Learned estimates of DFT results for possibly hypothetical materials.

Mn$_{3}$Cd$_{3}$O$_{8}$ [C2/m, monoclinic] by ML-HSE06 => electronic polarisability 24.1 Å³ per formula unit
Fe$_{2}$PuCa$_{2}$Ba$_{2}$CsO$_{10}$ [Immm, orthorhombic] by ML-PBEsol+U => electronic polarisability 37.2 Å³ per formula unit